ML estimates (not simulated directly)

glassy Al0.41Si0.31Hf0.28O1.79 by ML-r2SCAN meta-GGA (remark: a learned potential made the glass) → static k value 9.1
glassy Sn0.84Si0.1Ga0.06O1.97 by ML-r2SCAN meta-GGA (remark: a learned potential made the glass) → static k value 13.6